Task: estimate the ML-r2SCAN result for MnCl2 (space group R-3m).
Answer: largest atomic moment 4.5 μB

Q: What does ML-r2SCAN give for Lu2Zn2O5 (space group I-42d)?
A: The total infrared intensity is 5528 km/mol.